A fitted model's guesses for materials that may not exist (not first-principles results)

When Ti3S2 [No. 139] is calculated with ML-optB86b-vdW, the total magnetic moment per atom is 0.000 μB/atom.